ML-r²SCAN gives Ta$_5$Ru$_6$Ge (Immm, No. 71) a plasma frequency of 3.04 eV. ML-r²SCAN predicts that Cu7Ga2Sn (P6222) has a plasma frequency of 6.19 eV. ML-r²SCAN predicts that CaHg$_3$As$_3$Pd$_5$ (C2/m, No. 12) has a plasma energy ħω_p (r2SCAN) of 3.60 eV. ML-r2SCAN+rVV10 predicts that Mg$_3$CuTe$_3$S (P6$_3$mc, No. 186) has a plasma frequency of 2.19 eV. ML-r²SCAN gives HfGa$_4$Al$_8$ (I4/mmm, No. 139) a plasma frequency of 6.00 eV. ML-r²SCAN gives HfNb$_4$N$_3$ (I4/mmm, No. 139) a plasma frequency of 4.82 eV. ML-r²SCAN predicts that BaEu$_2$In$_3$ (P4/mmm, No. 123) has a plasma frequency of 3.14 eV. ML-r²SCAN gives Tb$_4$Y$_6$Cd$_2$Au$_3$C$_5$ (P6$_3$/mmc, No. 194) a plasma frequency of 1.92 eV. ML-r²SCAN predicts that NbFe$_5$Al$_4$ (P4/mmm, No. 123) has a plasma frequency of 2.42 eV. ML-r²SCAN gives Zr$_6$Pd$_5$Pt (P-1, No. 2) a plasma frequency of 3.03 eV. ML-r²SCAN predicts that Ca$_2$FeIn$_2$ (Ima2, No. 46) has a plasma frequency of 2.75 eV. ML-r²SCAN gives YCuAgGa$_2$ (P4/nmm, No. 129) a plasma frequency of 5.78 eV. ML-r²SCAN gives Sc$_2$Zn$_2$ReAu (I4/mcm, No. 140) a plasma frequency of 3.38 eV. ML-r²SCAN predicts that Ti$_6$AuIn (Pm-3, No. 200) has a plasma frequency of 2.25 eV. ML-r²SCAN predicts that Hf$_3$ZrGe$_2$ (Fmm2, No. 42) has a plasma frequency of 3.70 eV. ML-r²SCAN gives Zn$_3$AgC (Pm-3m, No. 221) a plasma frequency of 5.42 eV.